# Surrogate-model predictions for real and hypothetical materials

Y2GaN2 (space group P4/mbm, #127)
functional: ML-r2SCAN
plasma energy ħω_p: 3.62 eV

β-Al0.75Ga1.25O3/β-Al0.5In0.25Ga1.25O3 interface, (−201) orientation, at the in-plane lattice constant of β-Al2O3
functional: an ML model of a dielectric-dependent hybrid + SOC
remark: this method failed a lab check
conduction band lineup (β-Al0.5In0.25Ga1.25O3 measured from β-Al0.75Ga1.25O3): -0.43 eV

Cmcm BaPd(010) on 4H SiC(10-10)
functional: ML-r2SCAN+rVV10
remark: this method failed a lab check
interfacial work of separation: 1.90 J m⁻²

Y3Ru7Si4 (space group C2/m, #12)
functional: ML-r2SCAN
predicted bandgap energy: 0.00 eV

Cu3CrN (space group Pm-3m, #221)
functional: ML-r2SCAN
predicted bandgap energy: 0.00 eV

Ni in contact with Si(110), with Pd segregation
functional: ML-r2SCAN
interfacial energy: -1.32 J m⁻²

film of Sn(100) on PtCoO2(01−12)
functional: ML-r2SCAN+rVV10
remark: this method failed a lab check
interfacial work of separation: 1.55 J m⁻²

In8GaCuSi2Sn6 (space group P4mm, #99)
functional: ML-r2SCAN
formation energy from the elements: 0.12 eV per atom

amorphous Al66Si20Sc14 oxide
functional: an ML model of a learned potential
ρ: 2.89 g/cm^3

BaNbOs2 (space group Fm-3m, #225), (211) face
functional: ML-r2SCAN
electron work function: 2.67 eV

Ca2PN3 (space group Cmc21, #36), Al_N defect, in the growth that favours it most
functional: ML-r2SCAN with HSE06 band edges
remark: further charges may be stable
formation energy for E_F in the middle of the band gap: 6.60 eV

Na2CdSiO4 (space group I-4, #82), Ba_O defect, in the growth that favours it most
functional: ML-r2SCAN with HSE06 band edges
remark: further charges may be stable
formation energy for E_F in the middle of the band gap: 3.24 eV